# A fitted model's guesses for real and hypothetical materials (not calculations)

Calculations on AuMo₃VMnCa₃O₁₈ [P1̄, No. 2] with ML-r²SCAN+U (remark: without LO-TO splitting) yield a highest zone-center phonon frequency of 949 cm-1.
With ML-r²SCAN, we obtain for Nb₃Ta₂B₅O₂₀ [I4̄m2, No. 119] (remark: without LO-TO splitting) a highest zone-center phonon frequency of 1112 cm-1.
With ML-r²SCAN, we obtain for NaLi3Eu4H16 [Pnma] (remark: without LO-TO splitting) a highest zone-center phonon frequency of 1482 cm-1.
Calculations on Y₃ONSe₂ [P6₃/m, No. 176] with ML-r²SCAN (remark: without LO-TO splitting) yield a highest zone-center phonon frequency of 641 cm-1.